Compound  Symmetry  Case  Theory  Remark  Result
Li4Sm3CdBO9  I-42d, No. 122  -  ML-r²SCAN, without spin-orbit coupling, over all directions  -  CBM effective mass 0.63 m₀
Y3Zr9Pt9Au3Sb14Ni2  R3, No. 146  -  ML-DFT-r2SCAN  -  predicted band gap 0.67 eV
Ba14Zn3Ir2Au3  Pm, No. 6  -  ML-r²SCAN+rVV10  -  bare plasma frequency ω_pl 1.37 eV
YMgZn6  P4/mmm, No. 123  -  ML-DFT-r2SCAN  -  bare plasma frequency ω_pl 6.16 eV
amorphous As18In18Se56S8  -  -  ML-r²SCAN with HSE06's shift  a learned potential made the glass; this method failed a lab check  predicted Tauc band gap 1.54 eV
K3RbNa4Mg4P8O28  P-1  -  ML-DFT-r2SCAN  -  high-frequency dielectric constant ε_∞ 2.43
LaTiNbO6  P-1, No. 2  O hopping between interstitial positions, path: the easiest  ML-r²SCAN on a learned potential's paths  -  barrier height for migration 1.03 eV
tin contact to aluminum nitride (10-10)  -  -  ML-DFT-r2SCAN  -  specific interface energy γ_i 1.94 J m⁻²